# Approximate values from a learned model for possibly hypothetical materials (not first-principles results)

When (SnO2)0.66(SiO2)0.34 glass is calculated with ML-r²SCAN+rVV10 (remark: a learned potential made the glass), the mean coordination of the cations is 5.11.

When TaZr2Se6 in C2/m, no. 12 is calculated with ML-r²SCAN+rVV10, the resistivity times mean free path is 34.1 ×10⁻¹⁶ Ω m².

We ran ML-r²SCAN+U shifted to the HSE06 gap on RbFe(SO4)2 in P321 and found that its refractive index at 589 nm (across c) is 1.72.

When Ag2Ni7V14Ba in P6_3/mmc, no. 194 is calculated with ML-r2SCAN meta-GGA, the states at the Fermi level is 0.80 per eV per atom.

We ran ML-r²SCAN+rVV10 shifted to the HSE06 gap on SrSeHI in Pmn2_1, no. 31 and found that its efficiency of an ideal solar cell 0.5 μm thick by direct absorption is 0.0 %.

We ran ML-r2SCAN meta-GGA on Gd2ZrGaAg2C in P-62m and found that its reflectance (450 nm) is 46.2 %.

When Ga12H14N2OS in P-1 is calculated with ML-r²SCAN+rVV10, the volume is 13.2 Å³ per atom.

We ran ML-r2SCAN meta-GGA on AlAgCaF6 in P-31c, no. 163 and found that its mean sound speed is 2.41 km/s.

When PdLaSr2Ba in P4/mmm, no. 123 is calculated with ML-r2SCAN meta-GGA, the interband ε2 (0.75 eV) is 33.7.

When Al2Ag2Te3S in C2, no. 5 (300 K) is calculated with ML-r2SCAN meta-GGA, the isochoric heat capacity is 1.38 MJ/(m³ K).

When Pt2IrNi2 in R-3m, no. 166 is calculated with ML-r2SCAN meta-GGA, the reflectance (450 nm) is 67.8 %.

When Re2W2C3 in P6_3/mmc, no. 194 is calculated with ML-r2SCAN meta-GGA, the hydrostatic bulk modulus is 329 GPa.